At the ML-DD-RSH-CAM level, a nitrogen substitutional on oxygen in GeSbO7As in P-1 (remark: further charges may be stable) shows an acceptor level (0/-) above Ev of 4.27 eV.
At the ML-DFT-r2SCAN level, MoZnTeO6 in P21212 shows a static dielectric constant of 17.0.
At the ML-DFT-r2SCAN level, LaHfO in P21/m shows a ρ(300 K) of 66 μΩ cm.
According to ML-HSE06 + SOC, Si0.21875Ge0.71875Sn0.0625/Si0.375Ge0.625 on GaAs(001) (remark: this method failed a lab check) has a CBM of Si0.375Ge0.625 relative to Si0.21875Ge0.71875Sn0.0625 of -0.18 eV.
At the ML-DFT-PBEsol level, ZrCrSe3 in R-3 shows a bulk modulus K of 78 GPa.
At the ML-r2SCAN+rVV10 level, SnTlPS4 in Pna21 shows a hole effective mass mp* of 1.11 m0.
According to ML-DFT-r2SCAN, K3AgOs2O9 in P2/m has an ωp of 0.72 eV.
At the ML-r2SCAN with HSE06 band edges level, a palladium interstitial in Na2Ag4Ge2PdO6 in Pmm2 (defect formation energy minimized over growth conditions) (remark: further charges may be stable) shows a formation energy ΔEf with the Fermi level at the center of the bandgap of 1.80 eV.
According to ML-r2SCAN+rVV10, Ge14H7Cl2FN2O3 in P-1 has a predicted energy gap of 1.35 eV.
At the ML-DFT-r2SCAN level, Ir2MgO5 in Immm shows a predicted energy gap of 0.00 eV.
According to ML-DFT-r2SCAN, GeBi5PtW in Amm2 has an E_form of 0.08 eV/atom.
According to ML-r2SCAN+U, Mo2V2O11 in P-1 (remark: without LO-TO splitting) has a highest phonon wavenumber at q = 0 (without LO–TO splitting) of 1055 cm^-1.
According to ML-DFT-HSE06, amorphous gallium-germanium-silicon-sulfur (13 at.% Ga, 16 at.% Ge, 66 at.% Si and 5 at.% S) (remark: a learned potential made the glass) has a predicted energy gap excluding band tails of 1.96 eV.
According to ML-DFT-r2SCAN, the (10-1) surface of Ca6Ti3Se8O4 in C2 has an ionization potential (IP) of 5.43 eV.
According to ML-DFT-r2SCAN, crystalline V3TaN4 on a-ZrO2, with 7 interfacial O atoms per nm² (remark: a learned potential made the glass; this method failed a lab check) has a gate electrode EWF of 5.16 eV.
At the ML-r2SCAN+rVV10 level, amorphous Ta-doped ZrO2 (20 cation % Ta) (remark: a learned potential made the glass) shows a density of 6.13 g cm⁻³.
At the ML-r2SCAN+rVV10 level, sodium yttrium sulfide (0001)/CZTS(100), fit 2 (remark: this method failed a lab check) shows a work of interfacial separation of 0.29 J m-2.
According to ML-r2SCAN with HSE06's shift, amorphous Sn39Ge13In13Se35 (remark: a learned potential made the glass; this method failed a lab check) has a predicted Tauc-plot optical bandgap of 0.27 eV.
According to ML-r2SCAN+rVV10, the (011) surface of TlCuPSe3 in P21/c has a surface energy per unit area of 0.27 J m-2.
According to ML-DD-RSH-CAM, a niobium substitutional on tungsten in silver ditungstate (Ag2W2O7) in P-1 (remark: further charges may be stable) has an acceptor level (0/-) above Ev of 1.18 eV.
According to ML-DFT-r2SCAN, Pb-doped Ti at 400 K has a grain-boundary segregation free energy ΔG_seg of -0.36 eV.
At the ML-r2SCAN with HSE06 band edges level, a silver-on-fluorine antisite in AgRa2F8 in Immm (remark: further charges may be stable) shows an acceptor level (0/-) above Ev of 2.85 eV.
At the ML-DFT-r2SCAN level, SeZn2Al in Pmmn shows a bulk modulus K of 55 GPa.
At the ML-r2SCAN and HSE06 level, CoCuFrS2 in I-4m2 shows a static dielectric constant of 9.5.